According to ML-r²SCAN, the (10-11) Sr2CaIrO6 surface (space group P-6m2) has a surface energy per unit area of 1.04 J/m².
According to ML-r²SCAN, Tb4Si3Mo4C3 (space group C2/m) (remark: 4f levels left out) has a predicted band gap of 0.00 eV.
At the ML-r²SCAN level, antifluorite dimagnesium carbide shows a modulus of elasticity in shear of 87 GPa.
At the ML-r²SCAN level, Al15FePd8Pt12 (space group P-42m) shows a ħω_p of 4.19 eV.